Calculated results with some random noise added

With approximate HSE, we obtain for the complex formed by a Sr dopant on a Zr site and a Nb dopant on a Zr site in monoclinic ZrO₂ a transition level below conduction band (-2/-3) of 0.19 eV.
Calculations on interstitial Ni (Niᵢ) diffusion in GeO₂ (space group P4₂/mnm) (rutile, q = +2, unpaired electrons: 2) with approximate HSE (remark: By the program's test, r2SCAN's top is a crossing of two electronic states, and not a smooth saddle) yield a migration barrier (along [0 0 1]) of 1.28 eV.
Calculations on the complex formed by Na in an interstitial position and a substitutional C impurity in Si with approximate HSE (remark: the host may rearrange around C_Si–Na_i(0)) yield a binding energy (positive if they attract) (between neutral defects) of -0.19 eV.
With approximate HSE, we obtain for Zn on In's site next to interstitial F in bixbyite In2O3 (space group Ia-3) (remark: Zn_In–F_i can rearrange into a lower defect) a transition level above valence band (-1/-2) of 1.98 eV.
Calculations on Si on Ga's site next to Zn on Ga's site in β-Ga2O3 (space group C2/m) with approximate HSE yield a binding energy (positive if they attract) (Fermi level at the host's own trapped hole's level) of 0.07 eV.
Calculations on C on P's site next to Mg on In's site in zinc-blende InP (space group F-43m) with approximate HSE yield a transition level above valence band (-1/-2) of 0.78 eV.
With approximate HSE, we obtain for the complex formed by an O vacancy defect and a F dopant on an O site in ZnO a binding energy (positive if they attract) (Fermi level at the valence band's top) of -0.93 eV.
Calculations on Ga on Ti's site next to interstitial H in rutile TiO2 (space group P42/mnm) with approximate HSE (remark: sensitive to the host's soft mode) yield a binding energy (positive if they attract) (Fermi level at the host's own trapped electron's level) of 0.29 eV.
With approximate HSE, we obtain for the complex formed by H in an interstitial position and a S dopant on an O site in quartz (SiO₂) (space group P3₂21) a transition level above valence band (+1/-1) of 5.12 eV.
Calculations on interstitial Li (Liᵢ) diffusion in ordered Si₀.₅Ge₀.₅ (space group F4̄3m) (ordered zinc-blende, q = +1) with approximate HSE yield a migration barrier (in all three dimensions) of 0.36 eV.
Calculations on interstitial Co (Coᵢ) diffusion in MgO (q = +1, unpaired electrons: 2) with approximate r²SCAN yield a migration barrier (in all three dimensions) of 0.19 eV.
Calculations on interstitial F next to interstitial H in monoclinic HfO2 (space group P21/c) with approximate HSE (remark: F_i–H_i can rearrange into a lower defect) yield a transition level above valence band (+1/0) of 0.95 eV.
With approximate r²SCAN, we obtain for the Ga–vacancy pair moving on the W sublattice in W a migration barrier (in all three dimensions) of 2.36 eV.
With approximate HSE, we obtain for the complex formed by Cu in an interstitial position and a N dopant on an O site in α-Al₂O₃ (remark: the host may rearrange around N_O–Cu_i(-2); the host may rearrange around Cu_i(-1)) a binding energy (positive if they attract) (Fermi level at the conduction band's bottom) of 0.34 eV.
Calculations on the complex formed by H in an interstitial position and an Al vacancy defect in AlN with approximate HSE (remark: v_Al can rearrange into a lower defect) yield a binding energy (positive if they attract) (v_Al(-3) + H_i(+1) → v_Al–H_i(-2)) of 4.85 eV.
With approximate HSE, we obtain for the complex formed by an Al dopant on a Sn site and an Al dopant on a Sn site in rutile SnO₂ a binding energy (positive if they attract) (Al_Sn(0) + Al_Sn(+1) → Al_Sn–Al_Sn(+1)) of 0.05 eV.
Calculations on F on O's site next to Zr on Sc's site in cubic Sc2O3 (space group Ia-3) with approximate HSE yield a transition level above valence band (-1/-2) of 5.46 eV.
Calculations on interstitial Br (Brᵢ) diffusion in SrTiO₃ (space group I4/mcm) (tetragonal, q = -1) with approximate r²SCAN (remark: r2SCAN's barrier changed by +0.34 eV from the smaller supercell to the larger, so it may not be converged in the cell's size) yield a migration barrier (in all three dimensions) of 2.11 eV.
Calculations on N on C's site next to P on Si's site in 4H-SiC (space group P63mc) with approximate HSE yield a binding energy (positive if they attract) (between neutral defects) of 0.45 eV.
Calculations on Hf on Y's site next to a vacancy of O in cubic Y2O3 (space group Ia-3) with approximate HSE yield a binding energy (positive if they attract) (between neutral defects) of 0.56 eV.
Calculations on interstitial W (Wᵢ) diffusion in GaP (q = 0) with approximate HSE (remark: If the spin changes on the way, to 2 unpaired electrons, the barrier in r2SCAN in the smaller cell could be as low as 2.00 eV; If the spin changes on the way, to 4 unpaired electrons, the barrier in r2SCAN could be as low as 1.76 eV; If the spin changes on the way, to 4 unpaired electrons, the barrier in HSE06 could be as low as 1.84 eV) yield a migration barrier (in all three dimensions) of 2.24 eV.
Calculations on the complex formed by a Se vacancy defect and an Al dopant on a Zn site in ZnSe with approximate HSE yield a binding energy (positive if they attract) (Al_Zn(+1) + v_Se(0) → Al_Zn–v_Se(+1)) of 0.03 eV.
Calculations on the complex formed by a La vacancy defect and a Ge dopant on a La site in A-La₂O₃ with approximate HSE (remark: the host may rearrange around Ge_La–v_La(+1); Ge_La–v_La can rearrange into a lower defect; the host may rearrange around v_La(0)) yield a binding energy (positive if they attract) (Ge_La(+1) + v_La(0) → Ge_La–v_La(+1)) of 0.32 eV.
Calculations on the Al–vacancy pair moving on the Ta sublattice in Ta (space group Im3̄m) (bcc) with approximate r²SCAN yield a migration barrier (in all three dimensions) of 1.15 eV.